crystal & symmetry & case & method & remark & result \\
\hline
InSnPbO$_5$ & #55 & interstitial Sn, in the growth limit that most favours this defect & ML-r2SCAN with HSE06 band edges & further charges may be stable & formation energy (E$_F$ = E$_g$/2) 2.2 eV \\
Bi (01-12) contact to 1L-BiOBr & - & - & ML-r2SCAN+rVV10 with HSE06 band edges & this method failed a lab check & n-type SBH -0.3 eV \\
Cd$_2$As$_2$O$_7$ & #2 & - & ML-r2SCAN & - & predicted energy band gap 2.4 eV \\
SrLa$_2$GeO$_6$ & #148 & - & ML-r2SCAN & - & effective mass of a hole (m*$_h$) 1.8 m0 \\
tetragonal Ca$_2$ZnN$_2$ (001)/cubic ErNiSb (110) junction & - & - & ML-r2SCAN+rVV10 with HSE06 band edges & 4f levels left out & valence-band offset (Ca$_2$ZnN$_2$ minus ErNiSb) -0.7 eV \\
film of orthorhombic MoO$_3$ (100) on hexagonal Cd (0001) & - & - & ML-r2SCAN+rVV10 & this method failed a lab check & work of separation W$_{sep}$ 0.8 J m⁻² \\
IrCo$_5$ & #12 & - & ML-r2SCAN & - & shear modulus G 101 GPa \\
HfRhAu & Cmcm & - & ML-r2SCAN & - & predicted energy band gap 0.0 eV \\